amorphous Sc62Si19Ni19 oxide
functional: ML-r²SCAN+rVV10
remark: a learned potential made the glass
density (d): 3.75 g cm⁻³

amorphous Zn88Cr7In5 oxide
functional: ML-r²SCAN+rVV10
remark: a learned potential made the glass
density (d): 5.57 g cm⁻³

amorphous Sb53Ir25Bi22 oxide
functional: ML-r²SCAN+rVV10
remark: a learned potential made the glass
density (d): 6.97 g cm⁻³

amorphous K0.95Si0.05O0.575
functional: ML-r²SCAN+rVV10
remark: a learned potential made the glass
density (d): 3.05 g cm⁻³

amorphous As4Ge96
functional: ML-r²SCAN+rVV10
remark: a learned potential made the glass
density (d): 5.36 g cm⁻³

amorphous As16Te54Se30
functional: ML-r²SCAN+rVV10
remark: a learned potential made the glass
density (d): 5.22 g cm⁻³

amorphous Ge28Sb30Se42
functional: ML-r²SCAN+rVV10
remark: a learned potential made the glass
density (d): 5.19 g cm⁻³

amorphous Hf0.69La0.16Si0.1Sr0.05O1.87
functional: ML-r²SCAN+rVV10
remark: a learned potential made the glass
density (d): 7.94 g cm⁻³

amorphous Sr0.66Te0.17Ge0.11Si0.06O1.34
functional: ML-r²SCAN+rVV10
remark: a learned potential made the glass
density (d): 4.69 g cm⁻³

amorphous As18Ge24Se58
functional: ML-r²SCAN+rVV10
remark: a learned potential made the glass
density (d): 4.30 g cm⁻³

amorphous Pb65Si20B15 oxide
functional: ML-r²SCAN+rVV10
remark: a learned potential made the glass
density (d): 6.79 g cm⁻³

amorphous Mo49Ti34Co17
functional: ML-r2SCAN meta-GGA
remark: a learned potential made the glass
density (d): 7.97 g cm⁻³